- amorphous La0.75Si0.14Zr0.11O1.327N0.198: ML-r²SCAN+rVV10 (remark: a learned potential made the glass) Young's modulus 83 GPa
- amorphous Al63Ge24La13 oxide: ML-r²SCAN+rVV10 (remark: a learned potential made the glass) Young's modulus 116 GPa
- amorphous Si87Fe13 oxide: ML-r²SCAN+rVV10 (remark: a learned potential made the glass) Young's modulus 66 GPa
- amorphous Si50B14H36 (at.%, density 2.044 g/cm³): ML-r²SCAN+rVV10 (remark: a learned potential made the glass) Young's modulus 82 GPa
- amorphous Ge41Si5As40Se14: ML-r²SCAN+rVV10 (remark: a learned potential made the glass) Young's modulus 46.6 GPa
- amorphous (SiO2)0.883(B2O3)0.084(La2O3)0.034: ML-r²SCAN+rVV10 (remark: a learned potential made the glass) Young's modulus 56 GPa
- amorphous Sc55Si45 oxynitride with 42% N: ML-r²SCAN+rVV10 (remark: a learned potential made the glass) Young's modulus 140 GPa
- amorphous Fe62Hf5Si22B11: ML-r2SCAN (remark: a learned potential made the glass; the modulus is about 15% above a fully relaxed glass's) Young's modulus 166 GPa
- amorphous Fe61Al26K13: ML-r2SCAN (remark: a learned potential made the glass; the modulus is about 15% above a fully relaxed glass's) Young's modulus 67 GPa
- amorphous (Al2O3)0.6(HfO2)0.208(SiO2)0.192: ML-r²SCAN+rVV10 (remark: a learned potential made the glass) Young's modulus 146 GPa
- amorphous Fe80Zr11P5Co4: ML-r2SCAN (remark: a learned potential made the glass; the modulus is about 15% above a fully relaxed glass's) Young's modulus 133 GPa
- amorphous Hf23Sb42Te35: ML-r²SCAN+rVV10 (remark: a learned potential made the glass) Young's modulus 35.8 GPa
- amorphous Ge46Pb23Hf19Si12 oxide: ML-r²SCAN+rVV10 (remark: a learned potential made the glass) Young's modulus 57 GPa
- amorphous Si70Y24La6 oxynitride with 32% N: ML-r²SCAN+rVV10 (remark: a learned potential made the glass) Young's modulus 114 GPa
- amorphous (Al2O3)0.512(ZrO2)0.4(La2O3)0.088: ML-r²SCAN+rVV10 (remark: a learned potential made the glass) Young's modulus 132 GPa
- amorphous Al0.73Zn0.27O0.8N0.377: ML-r²SCAN+rVV10 (remark: a learned potential made the glass) Young's modulus 155 GPa
- amorphous (Al2O3)0.58(La2O3)0.42: ML-r²SCAN+rVV10 (remark: a learned potential made the glass) Young's modulus 98 GPa
- amorphous Fe57Ni24Ta19: ML-r2SCAN (remark: a learned potential made the glass; the modulus is about 15% above a fully relaxed glass's) Young's modulus 148 GPa
- amorphous Al62Ge38 oxide: ML-r²SCAN+rVV10 (remark: a learned potential made the glass) Young's modulus 123 GPa
- amorphous (SiO2)0.729(MgO)0.229(Sc2O3)0.042: ML-r²SCAN+rVV10 (remark: a learned potential made the glass) Young's modulus 78 GPa
- amorphous Lu0.55Hf0.45O0.69N0.69: ML-r²SCAN+rVV10 (remark: a learned potential made the glass) Young's modulus 137 GPa
- amorphous Hf0.84Si0.12Nb0.04O0.887N0.755: ML-r²SCAN+rVV10 (remark: a learned potential made the glass) Young's modulus 161 GPa
- amorphous Ta17Ge10S73: ML-r²SCAN+rVV10 (remark: a learned potential made the glass) Young's modulus 22.1 GPa
- amorphous Ge32Ga19Sb12Te37: ML-r²SCAN+rVV10 (remark: a learned potential made the glass) Young's modulus 38.9 GPa
- amorphous Zr63Cu30Ni7: ML-r2SCAN (remark: a learned potential made the glass; the modulus is about 15% above a fully relaxed glass's) Young's modulus 72 GPa
- amorphous (HfO2)0.734(Y2O3)0.209(Sc2O3)0.057: ML-r²SCAN+rVV10 (remark: a learned potential made the glass) Young's modulus 136 GPa
- amorphous Fe80B7Bi13: ML-r2SCAN (remark: a learned potential made the glass; the modulus is about 15% above a fully relaxed glass's) Young's modulus 97 GPa
- amorphous Nb48Ti34Ta18 oxide: ML-r²SCAN+rVV10 (remark: a learned potential made the glass) Young's modulus 86 GPa
- amorphous (SiO2)0.515(TiO2)0.316(B2O3)0.088(La2O3)0.082: ML-r²SCAN+rVV10 (remark: a learned potential made the glass) Young's modulus 69 GPa
- amorphous (Bi2O3)0.639(BaO)0.361: ML-r²SCAN+rVV10 (remark: a learned potential made the glass) Young's modulus 34.3 GPa
- amorphous Ge41Sb7Te25Se27: ML-r²SCAN+rVV10 (remark: a learned potential made the glass) Young's modulus 27.1 GPa
- amorphous (La2O3)0.71(Ta2O5)0.22(B2O3)0.07: ML-r²SCAN+rVV10 (remark: a learned potential made the glass) Young's modulus 82 GPa